Estimates, from a fitted model

Columns: ML-estimated band gap [electron volts]; ML-estimated formation enthalpy [eV/atom]; ML-estimated volume per atom [Å³]
Pb0.12Sn0.88Se0.3Te0.7: 0.16 -0.35 31
Sn0.5Ir0.5O2: 1.31 -1.37 11.3
CsSe2Ru: 0.71 -0.73 30
Lu(CuTe)3: 0.28 -0.62 23
Ni0.05Pt0.95S: 1.01 -0.42 18.1
O8P2SrTe: 4.58 -2.40 13.8
Ba5Ga4SnTe4S9: 2.10 -1.45 29
Tm4TiCuS9: 1.25 -1.90 20
YPH2O5: 7.30 -2.58 10.3
AuCuS3Se: 0.95 -0.12 19.9
OsBr4 (osmium(IV) bromide): 1.22 -0.31 29
Ce2YWN5: 1.74 -1.52 14.4
HgGa2AsS6: 2.59 -0.55 23
MgSe0.97Te0.03: 4.41 -1.51 21
P2/c NbV0.96Ni0.04O4: 1.52 -2.76 10.9
B0.25Au0.75F3: 3.06 -1.50 14.5
Pr4N2O3: 1.76 -2.80 16.8
Ca0.6Sr0.4Zn2As2: 1.04 -0.74 22
Na2PtS1.44Se0.56: 1.51 -0.94 21
La2GeMoO8: 3.52 -2.87 13.8
Ga0.1Al0.9Cu0.55Ag0.4Te2: 1.98 -0.43 28
PRuO: 1.51 -1.27 12.0
Ca0.2La2.8Te4: 0.87 -1.80 32
V2CuSeO8: 2.06 -1.72 12.8